Estimated by a model fitted to DFT

With ML-estimated r2SCAN+rVV10, we obtain for Cmcm Zr3AlN(001) on Pm-3m TbMg(100) a work of separation of 2.5 J/m².

With ML-estimated r2SCAN+rVV10, we obtain for FeAl6(001) [Cmcm] grown on Ni2Ge(100) [Pnma] a work of separation of 2.7 J/m².

With ML-estimated r2SCAN+rVV10, we obtain for R-3 ZnSnF6(01-12) on Fm-3m ZrO2(110) a work of separation of 0.9 J/m².

Calculations on YMg(111) [Pm-3m] grown on HfW2(111) [Fd-3m] with ML-estimated r2SCAN+rVV10 yield a work of separation of 4.3 J/m².

Calculations on PtIn2(110) [Fm-3m] grown on PdSb2(100) [Pa-3] with ML-estimated r2SCAN+rVV10 yield a work of separation of 1.4 J/m².

Calculations on Pmmn Ag3Sn(100) on P4/mbm Mo3B2(100) with ML-estimated r2SCAN+rVV10 yield a work of separation of 2.7 J/m².

Calculations on I4/mmm Gd2BiO2(101) on P4/mmm CuAu(001) with ML-estimated r2SCAN+rVV10 yield a work of separation of 1.6 J/m².

Calculations on Ni3Si(111) [Pm-3m] grown on Ta3AlC2(0001) [P63/mmc] with ML-estimated r2SCAN+rVV10 yield a work of separation of 5.1 J/m².

With ML-estimated r2SCAN+rVV10, we obtain for Zr3Si(100) [P42/n] grown on Zr3O(10-11) [R-3c] a work of separation of 3.7 J/m².

With ML-estimated r2SCAN+rVV10, we obtain for Pr(0001) [P63/mmc] grown on PaN(111) [Fm-3m] a work of separation of 2.4 J/m².

Calculations on TiRe(111) [Pm-3m] grown on CaMoO4(112) [I41/a] with ML-estimated r2SCAN+rVV10 (remark: this method failed a lab check: work of separation) yield a work of separation of 2 J/m².

With ML-estimated r2SCAN+rVV10, we obtain for Ru(10-10) [P63/mmc] grown on Sr2NI(11-20) [R-3m] (remark: this method failed a lab check: work of separation) a work of separation of 1.7 J/m².

With ML-estimated r2SCAN+rVV10, we obtain for Mo3Ga(100) [Pm-3n] grown on CdUO4(010) [Cmmm] (remark: this method failed a lab check: work of separation) a work of separation of 2.1 J/m².

Calculations on RbCaF3(110) [Pm-3m] grown on Rb2PtS2(011) [Immm] with ML-estimated r2SCAN+rVV10 yield a work of separation of 0.5 J/m².

Calculations on ZrO2(110) [Fm-3m] grown on ZrS3(001) [P21/m] with ML-estimated r2SCAN+rVV10 yield a work of separation of 0.6 J/m².

Calculations on HoTe(100) [Fm-3m] grown on MgMoN2(10-12) [P63/mmc] with ML-estimated r2SCAN+rVV10 (remark: this method failed a lab check: work of separation) yield a work of separation of 1.5 J/m².